# Properties predicted by machine learning for possibly hypothetical materials (not simulated directly)

PbIn2O4 (space group Cmcm) by ML-r2SCAN (remark: without LO-TO splitting) -> highest phonon wavenumber at q = 0 (without LO–TO splitting) 579 cm-1
ZnWO4(010)/CuGaS2(101) stack by ML-r²SCAN+rVV10 (remark: this method failed a lab check) -> work per unit area to separate the interface into two free surfaces 0.50 J/m^2
gallium-germanium-sulfur glass (9 at.% Ga, 27 at.% Ge and 64 at.% S) by ML-r²SCAN+D3 (remark: a learned potential made the glass) -> estimated band gap Eg excluding band-tail states 2.19 eV
LiAlP2S6 (space group C2) by ML-r²SCAN+rVV10 (remark: without LO-TO splitting) -> highest phonon wavenumber at q = 0 (without LO–TO splitting) 595 cm-1